Surrogate-model predictions

At the ML-r2SCAN+rVV10 level, a VB(111)/MgCu₂(111) junction shows a work of separation of 3.67 J/m².